Machine-learning estimates, not calculations

Crystal  Symmetry  System  Theory  Remark  Result
ferroelectric orthorhombic hafnium oxide  -  substitutional Lu on the Hf site next to the C interstitial  estimated HSE06  shallow levels aren't counted  (3+/0) defect level above the top of the valence band 3.32 eV
4H-silicon carbide  -  substitutional O on the Si site next to the Cu interstitial  ML-estimated HSE06  shallow levels aren't counted  (0/1-) defect level above the top of the valence band 2.26 eV
θ-alumina  -  substitutional Si on the O site next to the H interstitial  estimated HSE06  shallow levels aren't counted  (1-/3-) defect level above the top of the valence band 5.92 eV
wurtzite AlN  P63mc  Mn on Al's site next to Si on Al's site  ML-estimated HSE06  shallow levels aren't counted  (3+/2+) defect level above the top of the valence band 0.03 eV
cubic scandium oxide  -  substitutional N on the O site next to substitutional Zn on the Sc site  ML-HSE06  shallow levels aren't counted  (1+/0) defect level above the top of the valence band 2.38 eV
zinc-blende gallium arsenide  -  substitutional F on the As site next to substitutional La on the Ga site  ML-HSE06  shallow levels aren't counted  (2+/0) defect level above the top of the valence band 0.61 eV
diamond (carbon)  -  substitutional Au next to substitutional Ge  ML-predicted HSE06  shallow levels aren't counted  (1-/2-) defect level above the top of the valence band 4.99 eV
rutile GeO2  P42/mnm  Ge on O's site next to Na on Ge's site  ML-HSE06  shallow levels aren't counted  (3+/2+) defect level above the top of the valence band 2.02 eV
diamond cubic Si  Fd-3m  Ag on Si's site next to Se on Si's site  surrogate HSE06  shallow levels aren't counted  (0/1-) defect level above the top of the valence band 0.96 eV
wurtzite gallium nitride  -  substitutional P on the Ga site next to interstitial Ga  ML-HSE06  shallow levels aren't counted  (0/1-) defect level above the top of the valence band 3.16 eV
h-boron nitride  -  substitutional La on the B site next to the Cu interstitial  ML-predicted HSE06  shallow levels aren't counted  (0/1-) defect level above the top of the valence band 4.57 eV
HfZrO4  Pc  La on Hf's site next to interstitial F, an ordered alloy  ML-predicted HSE06  shallow levels aren't counted  (1+/0) defect level above the top of the valence band 0.6 eV
β-gallium oxide  -  substitutional C on the Ga site next to interstitial Ga  estimated HSE06  shallow levels aren't counted  (2+/1+) defect level above the top of the valence band 3.82 eV
hexagonal La2O3  P-3m1  C on O's site next to interstitial vanadium (V, which isn't a vacancy)  surrogate HSE06  shallow levels aren't counted  (1-/2-) defect level above the top of the valence band 4.76 eV
monoclinic zirconia  P21/c  substitutional B on the Zr site next to substitutional Ca on the Zr site  estimated HSE06  shallow levels aren't counted  (1-/3-) defect level above the top of the valence band 1.89 eV
2H-tungsten disulfide  -  substitutional Cd on the W site next to a W monovacancy  ML-estimated HSE06  shallow levels aren't counted  (0/1-) defect level above the top of the valence band 0.38 eV